Surrogate-model predictions

[ML-estimated r²SCAN+rVV10] Fd-3m MgCu2(100) on Pca21 HfO2(100) (remark: this method failed a lab check: work of separation): work of separation = 1.56 J m-2